# Output of a DFT surrogate for real and hypothetical materials

Crystal; Theory; Valence offset (film less substrate) [eV]
chalcopyrite CuAlTe2(110)/orthorhombic AlInN2(100) [wurtzite (11-20)] heterojunction; ML-r²SCAN+rVV10 with HSE06 band edges; 1.24
orthorhombic Zn2SnO4(010) [spinel (110)]/cubic ZnS(110) heterojunction; ML-r²SCAN+rVV10 with HSE06 band edges; -1.03
tetragonal TlSe(100)/orthorhombic YAlO3(110) heterojunction; ML-r²SCAN+rVV10 with HSE06 band edges; 2.77
cubic GaP(110)/orthorhombic GeSe(100) heterojunction, fit 2; ML-r²SCAN+rVV10 with HSE06 band edges; -0.33
tetragonal Sr2ZnN2(001)/rhombohedral Ba2NF(10-14) heterojunction; ML-r²SCAN+rVV10 with HSE06 band edges; 0.15
orthorhombic Ag2SeO4(111)/cubic AlAs(110) heterojunction; ML-r²SCAN+rVV10 with HSE06 band edges; -1.61
trigonal SrZn2P2(0001)/tetragonal ZnSiAs2(110) heterojunction; ML-r²SCAN+rVV10 with HSE06 band edges; -0.05
orthorhombic PbZrO3(100)/orthorhombic AlGaN2(010) [wurtzite (10-10)] heterojunction, fit 2; ML-r²SCAN+rVV10 with HSE06 band edges; 0.85
thortveitite-type In2Si2O7(110)/rhombohedral GeTe(11-20) heterojunction; ML-r²SCAN+rVV10 with HSE06 band edges; -4.06
P63/mmc Li3As(0001) on Fd-3m Ge(111); ML-r²SCAN+rVV10 with HSE06 band edges; -0.69
orthorhombic Si2CN4(100)/cubic PbS(100) heterojunction; ML-r²SCAN+rVV10 with HSE06 band edges; -2.06
tetragonal LaCuOSe(102)/tetragonal CuInSe2(110) heterojunction; ML-r²SCAN+rVV10 with HSE06 band edges; 0.04
TiO2(112) [I41/amd]/4H SiC(11-20) heterojunction; ML-r²SCAN+rVV10 with HSE06 band edges; -1.99
Pn-3m Cu2O(111) on C2/c ZnSiO3(100); ML-r²SCAN+rVV10 with HSE06 band edges; 2.78
tetragonal CdSnP2(100)/hexagonal MoTe2(0001) heterojunction, fit 2; ML-r²SCAN+rVV10 with HSE06 band edges; -0.06
cubic LaAlO3(110)/cuprite Cu2O(110) heterojunction; ML-r²SCAN+rVV10 with HSE06 band edges; -2.52
cubic GaP(100)/monoclinic Li3TaO4(001) heterojunction; ML-r²SCAN+rVV10 with HSE06 band edges; 3.38
P4/nmm SnO(001) on F-43m GaAs(111)A, fit 3; ML-r²SCAN+rVV10 with HSE06 band edges; -0.02
orthorhombic AlGaN2(100) [wurtzite (11-20)]/cubic Rb3AuO(100) heterojunction; ML-r²SCAN+rVV10 with HSE06 band edges; -1.16
cubic Na2S(111)/hexagonal MoSe2(0001) heterojunction; ML-r²SCAN+rVV10 with HSE06 band edges; 0.15
Pnma Ca3AsN(100) on P63/mmc Mg3BN3(10-12); ML-r²SCAN+rVV10 with HSE06 band edges; 1.60
orthorhombic MoO3(100)/tetragonal ZnSnAs2(110) heterojunction; ML-r²SCAN+rVV10 with HSE06 band edges; -2.83
I4/mmm Ba2HfS4(110) on I4/mmm Ca3Ti2O7(001); ML-r²SCAN+rVV10 with HSE06 band edges; 0.89
tetragonal SnO(001)/cubic BaS(100) heterojunction; ML-r²SCAN+rVV10 with HSE06 band edges; 0.93